Estimates, from a fitted model

# ML-estimated volume per atom [Å³]
Ag6PO5F 14.51
Eu1 Ge1 Se4 Tl2 28.6
VH10C7Mo4O 8.98
Li1 O5 Sb1 Ti1 11.37
Zn2IrPN4 10.83
Cl2 H10 Li3 N1 O11 P2 (P-1) 10.60
Fe1 I4 K1 39.6
Co7 Ge16 Ni1 14.72
K3Cs3Ho2I12 48.0
BaMgSe2 28.7
EuAlS3 21.2
Ag1 As4 Gd1 O12 13.79
H27 Li2 P3 Te8 17.01
CsCdAsO4 17.88
Ag7 F3 H16 N1 O3 S1 10.84
BaTiCl4O (Pbcm) 23.9
CaSi1.4Ge0.6N2O2 (P2_1) 12.40
N1 Sb1 16.86
YTi0.99Co0.01Ge (I4/mmm) 20.8
Cu2 Mo1 O12 S4 13.78
Li2 O6 Se1 Zr1 10.47
Cl20 Li4 Rb7 Sb3 28.3
GaS0.9Ge0.1 21.6
Cl1 Eu2 H3 16.44
Co2 I12 Pt3 32.9
C12 Ca3 N18 Rb2 15.01
V2Ni2Te2Se11 22.8
Br12 N1 P2 W1 31.6
Al1 Cl4 Rb1 30.5
Sm1.69Ca3.31Si4 24.6
Ca1 P2 20.9
Sb3 Se2 27.7